At the ML-r²SCAN+rVV10 level, BaLaAs (space group P4/nmm) shows a lowest principal unscreened plasma frequency of 1.36 eV.

According to ML-r2SCAN, HfAlMn2 (space group I4/mmm) has a lowest principal unscreened plasma frequency of 2.35 eV.

According to ML-r2SCAN, Ca3AlZn3Cu8Ni6 (space group R-3m) has a lowest principal unscreened plasma frequency of 3.72 eV.

According to ML-r2SCAN, ScCo2Zn4 (space group I4/mmm) has a lowest principal unscreened plasma frequency of 2.73 eV.